Surrogate-model predictions for real and hypothetical materials.

1. HfGaYZrO<sub>x</sub> glass (Hf:Ga:Y:Zr = 60:21:15:4): ML-r2SCAN (remark: a learned potential made the glass) static dielectric constant ε<sub>0</sub> 17.8
2. SiBAlLaO<sub>x</sub> glass (Si:B:Al:La = 31:30:23:16): ML-r2SCAN (remark: a learned potential made the glass) static dielectric constant ε<sub>0</sub> 7.6
3. amorphous Hf52Y30Zn18 oxide: ML-r2SCAN (remark: a learned potential made the glass) static dielectric constant ε<sub>0</sub> 18.9
4. Ti–Ge–Sb glass (37 at.% Ti, 29 at.% Ge and 34 at.% Sb): ML-r2SCAN (remark: a learned potential made the glass) static dielectric constant ε<sub>0</sub> 23.6
5. NbGaTeO<sub>x</sub> glass (Nb:Ga:Te = 74:15:11): ML-r2SCAN (remark: a learned potential made the glass) static dielectric constant ε<sub>0</sub> 20.8
6. amorphous La66Zr34 oxynitride with 30% N: ML-r2SCAN (remark: a learned potential made the glass) static dielectric constant ε<sub>0</sub> 27.2
7. glassy (HfO2)0.577(Sc2O3)0.282(ZrO2)0.141: ML-r2SCAN (remark: a learned potential made the glass) static dielectric constant ε<sub>0</sub> 20.6
8. Ge–Sb–Se glass (30 at.% Ge, 5 at.% Sb and 65 at.% Se): ML-r2SCAN (remark: a learned potential made the glass) static dielectric constant ε<sub>0</sub> 9.4
9. glassy (HfO2)0.54(BaO)0.26(SiO2)0.2: ML-r2SCAN (remark: a learned potential made the glass) static dielectric constant ε<sub>0</sub> 13.6
10. HfLaZrO<sub>x</sub> glass (Hf:La:Zr = 73:17:10): ML-r2SCAN (remark: a learned potential made the glass) static dielectric constant ε<sub>0</sub> 20.7
11. amorphous Al67Bi33 oxide: ML-r2SCAN (remark: a learned potential made the glass) static dielectric constant ε<sub>0</sub> 14.0
12. Si-K-O-N glass (cation ratio Si:K = 84:16, N/(N+O) = 0.14): ML-r2SCAN (remark: a learned potential made the glass) static dielectric constant ε<sub>0</sub> 5.30
13. In–La–Si glass (32 at.% In, 20 at.% La and 48 at.% Si): ML-r2SCAN (remark: a learned potential made the glass) static dielectric constant ε<sub>0</sub> 21.4
14. amorphous Si56Al27Sr17 oxynitride with 25% N: ML-r2SCAN (remark: a learned potential made the glass) static dielectric constant ε<sub>0</sub> 7.9
15. amorphous Co53B47 oxide: ML-r2SCAN (remark: a learned potential made the glass) static dielectric constant ε<sub>0</sub> 8.5
16. amorphous As52Sb7S27Se14: ML-r2SCAN (remark: a learned potential made the glass) static dielectric constant ε<sub>0</sub> 12.9